Machine-learning estimates, not calculations

Calculations on the Y_Hf-F_i pair in ferroelectric orthorhombic HfO2 with surrogate HSE06 yield a neutral complex dissociation energy of 0.95 eV.
With surrogate HSE06, we obtain for the nearest-neighbour configuration of substitutional Y on the Ga site and the Li_Ga substitutional defect in wurtzite GaN a stabilization energy of the pair in Li_Ga(+1) + Y_Ga(0) → Li_Ga–Y_Ga(+1) of 0.41 eV.
With estimated HSE06, we obtain for substitutional tantalum on the gallium sublattice next to tantalum in place of one gallium atom in β-Ga2O3 a binding energy (positive if they attract) (Ta_Ga(+2) + Ta_Ga(+2) → Ta_Ga–Ta_Ga(+4)) of -1.28 eV.
Calculations on Ba on Al's site next to Ge on Al's site in wurtzite AlN (space group P63mc) with ML-predicted HSE06 yield an equilibrium binding energy at mid-gap of 0.67 eV.
Calculations on interstitially diffusing Hf [+4] in ZrO2 (space group P42/nmc) (tetragonal) with ML-estimated HSE06 yield a long-range migration barrier of 2.52 eV.
With estimated r2SCAN, we obtain for interstitial Cr diffusion in C (space group Fd-3m) (diamond-cubic, charge 0) an energy barrier for diffusion (excluding formation) of 2.87 eV.
With ML-predicted HSE06, we obtain for a N_i interstitial beside substitutional Cl on the C sublattice in 4H-SiC (space group P63mc) (remark: shallow levels aren't counted) a ε(-1/-2) referenced to the valence band edge of 3.13 eV.
With ML-estimated HSE06, we obtain for an interstitial vanadium atom next to a nitrogen-on-oxygen substitution in anatase TiO<sub>2</sub> (space group I4<sub>1</sub>/amd, tetragonal) a complex binding energy (energy released on pairing) for neutral pair from neutral constituents of 2.24 eV.
With ML-estimated HSE06, we obtain for the 1NN complex of substitutional As on the O site with a single Ga atom replacing Si in α-quartz SiO2 (remark: shallow levels aren't counted) a +2/+1 level, VBM-referenced of 1.5 eV.
With ML-HSE06, we obtain for substitutional Ca on the Zn sublattice paired with an O_i interstitial in InGaZnO4 (space group P2/m) (an ordered alloy) a binding energy evaluated at mid-gap of 0.23 eV.
Calculations on interstitially diffusing N carrying total charge +1 in SrTiO3 (space group I4/mcm) (tetragonal) with surrogate r2SCAN yield a migration barrier of 1.64 eV.
With estimated HSE06, we obtain for the nearest-neighbour pair of the Mn_Y substitutional defect and an extra Na atom between lattice sites in bixbyite Y2O3 (remark: shallow levels aren't counted) a thermodynamic 0/-1 level above the valence band of 4.83 eV.